| compound | functional | remark | n-type SBH [eV] |
|---|---|---|---|
| Th(100) [Fm3̄m]/ThOTe(001) [P4/nmm] interface | ML-r²SCAN+rVV10 with HSE06 band edges | this method failed a lab check | -0.34 |
| FePt(100) [P4/mmm]/BaTe₃(001) [P4̄2₁m] interface | ML-r²SCAN+rVV10 with HSE06 band edges | this method failed a lab check | 0.46 |
| Immm Ti3B4(001) on Pbca HfO2(010), fit 2 | ML-r²SCAN+rVV10 with HSE06 band edges | this method failed a lab check | 1.36 |
| Fe(111) [Im3̄m]/GeTe(111) [Fm3̄m] interface | ML-r²SCAN+rVV10 with HSE06 band edges | this method failed a lab check | 0.14 |
| Pbcn FeAl3Si2(110) on I-42d ZnSnSb2(110) | ML-r²SCAN+rVV10 with HSE06 band edges | this method failed a lab check | 0.26 |
| Ti₃AlC(100) [Pm3̄m]/BaZnO₂(101̄0) [P3₁21] interface | ML-r²SCAN+rVV10 with HSE06 band edges | this method failed a lab check | 0.69 |
| I41md NbAs(001) on F-43m InSb(111)A | ML-r²SCAN+rVV10 with HSE06 band edges | this method failed a lab check | -0.01 |
| Cmcm Fe3Al2Si4(010) on C2/c Nb2O5(100) | ML-r²SCAN+rVV10 with HSE06 band edges | this method failed a lab check | 0.34 |